Estimates, from a fitted model

Table. ML-estimated Debye temperature [kelvin].
ZnAg2O2 = 215
CeCsS4 (P4/nbm) = 203
Al8Y3Ag3 = 397
Na3SmBi2 = 191
CeF3Zn = 322
Ta0.98Zr0.02 = 256
LuCdPd4 = 253
AgBTe2 = 193
Co2SbAs = 356
CaIrSi2.19Ge0.81 = 309
V0.22Ta0.78 = 253
MgAl1.25Ga0.75S4 = 387
CaBe2Sb2 = 320
PbS0.98Se0.02 = 189
CaB4Mo = 843
EuAlGa = 268